{"compound": "amorphous Ba56Co41Hf3 oxide", "method": "ML-r2SCAN+rVV10", "remark": "a learned potential made the glass", "ρ [g/cm3]": 5.6}
{"compound": "monoclinic FrCs5I6", "space_group": "C2/m, #12", "method": "ML-r2SCAN+rVV10", "predicted bandgap energy [eV]": 4.4}
{"compound": "a-C0.8Y0.2O1.9 on a 4H-SiC substrate", "method": "ML-r2SCAN with hybrid band edges", "remark": "a learned potential made the glass; this method failed a lab check", "CBO (insulator relative to the semiconductor) [eV]": 2.4}
{"compound": "P63/mmc Co(10-11) on R-3c LaAlO3(0001), fit 3", "method": "ML-r2SCAN+rVV10 with HSE06 band edges", "remark": "this method failed a lab check", "Schottky barrier Φn [eV]": 1.3}
{"compound": "orthorhombic YbAsS", "space_group": "Pnma, #62", "method": "ML-r²SCAN", "predicted bandgap energy [eV]": 0.0}
{"compound": "tetragonal Ti4Co4Ge7", "space_group": "I4/mmm, #139", "method": "ML-PBEsol", "predicted bandgap energy [eV]": 0.0}
{"compound": "cubic Ti7CoSiIr3", "space_group": "Pm-3, #200", "method": "ML-PBEsol", "formation enthalpy [eV atom⁻¹]": -0.7}
{"compound": "Tl (0001) on SrF2 (110)", "method": "ML-r2SCAN+rVV10", "remark": "this method failed a lab check", "ideal work of separation [J/m^2]": 0.3}